Machine-learning estimates, not calculations

Q: What does estimated HSE06 give for a sodium–tungsten defect pair (Na_Hf–W_Hf) in ordered Hf0.5Zr0.5O2 [Pc] (an ordered alloy)?
A: The E_bind (> 0 is attractive) for (Na_Hf-W_Hf)^{6-} from Na_Hf^{3-} + W_Hf^{3-} is -1.05 eV.

Task: estimate the ML-estimated HSE06 result for an arsenic–platinum defect pair (As_Si–Pt_C) in 3C-SiC.
Answer: E_bind (> 0 is attractive) for neutral pair from neutral constituents 1.63 eV

Q: What does ML-predicted HSE06 give for an arsenic–lutetium defect pair (As_O–Lu_Hf) in o-HfO2 [Pca2_1]?
A: The E_bind (> 0 is attractive) for (As_O-Lu_Hf)^{6+} from As_O^{7+} + Lu_Hf^{1-} is 1.59 eV.

Q: What does estimated HSE06 give for an arsenic–phosphorus defect pair (As_N–P_Al) in wurtzite AlN?
A: The E_bind (> 0 is attractive) for (As_N-P_Al)^{4+} from As_N^{2+} + P_Al^{2+} is -0.98 eV.

Q: What does ML-predicted HSE06 give for a barium–beryllium defect pair (Ba_Ga–Be_i) in hexagonal GaN?
A: The E_bind (> 0 is attractive) for (Ba_Ga-Be_i)^{2+} from Ba_Ga^{0} + Be_i^{2+} is 0.82 eV.

Task: estimate the ML-HSE06 result for a carbon–fluorine defect pair (C_As–F_As) in zincblende GaAs.
Answer: E_bind (> 0 is attractive) for (C_As-F_As)^{0} from C_As^{1-} + F_As^{1+} 0.43 eV

Task: estimate the surrogate HSE06 result for As on O's site next to Be on Si's site in alpha-quartz SiO2 [P3221].
Answer: E_bind (> 0 is attractive) for (As_O-Be_Si)^{1+} from As_O^{1+} + Be_Si^{0} 5.92 eV

Task: estimate the ML-estimated HSE06 result for an oxygen–scandium defect pair (O_N–Sc_Si) in beta-Si3N4.
Answer: E_bind (> 0 is attractive) for (O_N-Sc_Si)^{2-} from O_N^{1-} + Sc_Si^{1-} 0.08 eV

Task: estimate the ML-predicted HSE06 result for a lutetium–nitrogen defect pair (Lu_Ga–N_O) in β-Ga2O3 [C2/m].
Answer: E_bind (> 0 is attractive) for Fermi energy at mid-gap -0.43 eV

Q: What does ML-HSE06 give for a vacancy–chromium defect pair (V_Si–Cr_i) in zincblende Si0.5Ge0.5 (an ordered alloy)?
A: The E_bind (> 0 is attractive) for (V_Si-Cr_i)^{1-} from V_Si^{1-} + Cr_i^{0} is 2.29 eV.

Task: estimate the surrogate HSE06 result for a carbon–cadmium defect pair (C_Zr–Cd_Zr) in m-ZrO2.
Answer: E_bind (> 0 is attractive) for (C_Zr-Cd_Zr)^{1-} from C_Zr^{0} + Cd_Zr^{1-} 0.98 eV

Task: estimate the ML-estimated HSE06 result for an iodine–sodium defect pair (I_Si–Na_i) in Si-I.
Answer: E_bind (> 0 is attractive) for (I_Si-Na_i)^{3+} from I_Si^{2+} + Na_i^{1+} -0.54 eV

Q: What does ML-predicted HSE06 give for a chlorine–chlorine defect pair (Cl_P–Cl_P) in cubic InP [F-43m]?
A: The E_bind (> 0 is attractive) for (Cl_P-Cl_P)^{2+} from Cl_P^{1+} + Cl_P^{1+} is 0.51 eV.

Q: What does estimated HSE06 give for a magnesium–scandium defect pair (Mg_B–Sc_B) in hexagonal BN?
A: The E_bind (> 0 is attractive) for (Mg_B-Sc_B)^{1-} from Mg_B^{1-} + Sc_B^{0} is 0.4 eV.

Q: What does surrogate HSE06 give for Hf on La's site next to interstitial vanadium (V, which isn't a vacancy) in hexagonal La2O3 [P-3m1]?
A: The E_bind (> 0 is attractive) for (Hf_La-vanadium_i)^{0} from Hf_La^{1+} + vanadium_i^{1-} is 0.81 eV.

Q: What does ML-predicted HSE06 give for C on O's site next to interstitial Cr in bixbyite In2O3 [Ia-3]?
A: The E_bind (> 0 is attractive) for neutral pair from neutral constituents is 1.73 eV.